Learned estimates of DFT results for possibly hypothetical materials (not simulated directly).

Engel's salt (KMgH9C2O10), oxygen self-interstitial; ML-r2SCAN with HSE06 band edges (remark: further charges may be stable); (+1/0) donor level below the conduction band: 5.6 eV
NaErS2 (space group R-3m), lanthanum substituting for sulfur; ML-HSE (remark: further charges may be stable; 4f levels left out); (+1/0) donor level below the conduction band: 0.5 eV